Estimates for ideal, clean interfaces

crystal	method	interfacial work of separation [J m-2]
film of TaMoN(001) on V₃S(100)	ML-r2SCAN+rVV10	2.4